At the ML model of the study of a defect (r2SCAN, against HSE06's band edges, with one trapped carrier's self-interaction removed) level, N on S's site in Zn2SiS2 (R3m) (remark: further charges may be stable) shows a ΔEf of the defect at midgap under optimal growth conditions for its formation of 1.56 eV.